Estimates, from a fitted model

# ML-estimated melting point [K]; ML-estimated Debye temperature [K]
GaNaS2, 1167 265
Ag3AsSe4, 824 159
bromine monochloride (BrCl) (Cmc21), 215 128
Si5Nb, 1658 665
EuZnGeSe4, 1212 207
Ca3I2O2, 1471 236
Mg1.34Cr1.66S4, 1688 370
V2Pb, 1463 279
Rh4H2SLi, 1271 345
BaZnFeBrF5, 1085 274
RbSeTiN (Pnma), 1286 247
Ba2MoO5, 1698 313
K3Ru2Br9, 680 130
Y2GeBr2, 1461 228
TiV2, 1729 293
La3O4, 2411 329
iodine trifluoride (IF3), 355 174
Dy7Ga3O15, 2284 418
Sn3Bi2S2, 759 157
Te3P8O24, 837 338
Rb8GeO6, 970 197
thallium(III) bromide (TlBr3), 427 104
lanthanum dichloride (LaCl2), 1176 217
DyGa4 (P4/mbm), 1018 282